Surrogate-model predictions

surrogate r2SCAN+rVV10 gives La (001)/Si3N4 (0001) (β-silicon nitride type) (remark: this method failed its lab check) a work of separation of 2.62 J m-2. surrogate r2SCAN+rVV10 gives a ScRh3 (111)/NbPd3 (112) stack a work of separation of 4.68 J m-2. surrogate r2SCAN+rVV10 gives P4/mmm CoPt(001) on C2/c BiVO4(010) (remark: this method failed a lab check: work of separation) a work of separation of 1.67 J m-2. surrogate r2SCAN+rVV10 gives I-4 ZnGa2Te4(001) on Ibam Na3AgO2(110) a work of separation of 1.24 J m-2. surrogate r2SCAN+rVV10 predicts that a Nb4N5 (001)/TiB (001) stack has a work of separation of 3.55 J m-2. surrogate r2SCAN+rVV10 predicts that a B13C2 (01-15)/TiRu (100) stack has a work of separation of 4.57 J m-2. surrogate r2SCAN+rVV10 gives a HfB2 (0001)/BaTe3 (101) stack (remark: this method failed a lab check: work of separation) a work of separation of 2.99 J m-2. surrogate r2SCAN+rVV10 gives a CoSn2 (110)/Fe (110) stack a work of separation of 2.87 J m-2.